Estimates for ideal, clean interfaces

With estimated r2SCAN+rVV10, we obtain for β-silicon nitride-structured Si₃N₄(10−10) with a Na(110) overlayer (remark: this method failed its lab check) an ideal work of separation (W_sep) of 1.21 J m-2. Calculations on rhombohedral Ge₄As₂Te₇(0001) covered by orthorhombic Co₂Si(001) with estimated r2SCAN+rVV10 (remark: this method failed a lab check: work of separation) yield a separation work of 1.6 J m-2. Calculations on hexagonal NbSi₂(0001) covered by trigonal TiTe₂(0001) with estimated r2SCAN+rVV10 yield a separation work of 0.99 J m-2. With estimated r2SCAN+rVV10, we obtain for R-3m RbNdS2(10-14) on P21/c As2Se3(010) a separation work of 0.37 J m-2. With estimated r2SCAN+rVV10, we obtain for WSi-terminated W₅Si₃(110) with a La(001) overlayer (remark: this method has passed no lab check, and failed one on pairs that react) an ideal work of separation (W_sep) of 3.02 J m-2. Calculations on P42/mnm IrO2(101) on P4/mmm FePt(001) with estimated r2SCAN+rVV10 yield a separation work of 4.04 J m-2. Calculations on cubic Si(111) covered by rhombohedral RbLaS₂(0001) with estimated r2SCAN+rVV10 yield a separation work of 0.31 J m-2. Calculations on cubic LaNi₂(111) covered by orthorhombic ZrSi(010) with estimated r2SCAN+rVV10 yield a separation work of 2.39 J m-2. With estimated r2SCAN+rVV10, we obtain for α-B₆O(01-12) covered by M'-GdTaO₄(001) a separation work of 2.82 J m-2. With estimated r2SCAN+rVV10, we obtain for C15 MgCu₂(111) covered by fcc Pd(111) a separation work of 4.14 J m-2. Calculations on Bi(0001) on Al-ended Ti2AlC(0001) (211 MAX structure) with estimated r2SCAN+rVV10 (remark: this method has passed no lab check, and failed one on pairs that react) yield an ideal work of separation (W_sep) of 0.75 J m-2. With estimated r2SCAN+rVV10, we obtain for tetragonal ZrH₂(101) covered by trigonal Ni₂In₃(10-10) a separation work of 2.02 J m-2. With estimated r2SCAN+rVV10, we obtain for tetragonal TiAl(101) covered by tetragonal TaTe₄(100) a separation work of 1.25 J m-2. With estimated r2SCAN+rVV10, we obtain for orthorhombic BaBr₂(101) covered by γ′-Cu₃Al(100) (remark: this method failed a lab check: work of separation) a separation work of 0.36 J m-2. With estimated r2SCAN+rVV10, we obtain for trigonal AlPO₄(10-10) covered by wurtzite-derived Zn₂PN₃(100) a separation work of 0.61 J m-2. Calculations on α-Cr₂O₃(10-11) covered by orthorhombic MoP₂(010) with estimated r2SCAN+rVV10 (remark: this method failed a lab check: work of separation) yield a separation work of 1.46 J m-2. Calculations on Pm-3n Nb3Au(100) on C2/m Hf2Te(001) with estimated r2SCAN+rVV10 yield a separation work of 2.16 J m-2. With estimated r2SCAN+rVV10, we obtain for cubic CdTe(111)B covered by rhombohedral Sr₃P₂O₈(0001) a separation work of 0.52 J m-2. With estimated r2SCAN+rVV10, we obtain for Cmcm FeAl6(001) on R-3m Sb(0001) a separation work of 0.98 J m-2. Calculations on cubic SrSe(100) covered by rhombohedral PdCoO₂(0001) with estimated r2SCAN+rVV10 (remark: this method failed a lab check: work of separation) yield a separation work of 1.82 J m-2. With estimated r2SCAN+rVV10, we obtain for hexagonal WS₂(0001) covered by hexagonal Zr₅Ge₃(10-10) (remark: this method failed a lab check: work of separation) a separation work of 1.74 J m-2. With estimated r2SCAN+rVV10, we obtain for Zr(0001) on La2SiO5(100) (X1 oxyorthosilicate structure) (remark: this method failed a lab check: a work of adhesion's change between two substrates) an ideal work of separation (W_sep) of 1.61 J m-2. Calculations on trigonal ZrS₂(0001) covered by trigonal SiTe₂(01-11) with estimated r2SCAN+rVV10 (remark: this method failed a lab check: work of separation) yield a separation work of 0.2 J m-2. With estimated r2SCAN+rVV10, we obtain for R-3m Bi(01-12) on C2/m BaBiO3(10-1) (remark: this method failed a lab check: work of separation) a separation work of 0.92 J m-2. With estimated r2SCAN+rVV10, we obtain for VB(111) with a Fe(110) overlayer (remark: this method has passed no lab check, and failed one on pairs that react) an ideal work of separation (W_sep) of 5.09 J m-2. With estimated r2SCAN+rVV10, we obtain for antiperovskite Na₃OCl(100) covered by vacancy-ordered double perovskite Cs₂ZrCl₆(100) a separation work of 0.22 J m-2. With estimated r2SCAN+rVV10, we obtain for P6/mmm ThNi2(0001) on Fm-3m Ca(111) a separation work of 3.14 J m-2. With estimated r2SCAN+rVV10, we obtain for bcc W(111) covered by cubic ZrMo₂(111) a separation work of 5.47 J m-2. Calculations on cubic CsCl(110) covered by double perovskite Ca₃WO₆(001) with estimated r2SCAN+rVV10 yield a separation work of 0.5 J m-2. Calculations on rhombohedral CaGa₂As₂(10-14) covered by orthorhombic Ag₃Sn(001) with estimated r2SCAN+rVV10 (remark: this method failed a lab check: work of separation) yield a separation work of 0.94 J m-2. With estimated r2SCAN+rVV10, we obtain for cubic InSb(111)A covered by cubic CdTe(111)A a separation work of 0.67 J m-2. With estimated r2SCAN+rVV10, we obtain for Cmcm NaAlF4(010) on P2/c ScNbO4(110) a separation work of 1.12 J m-2.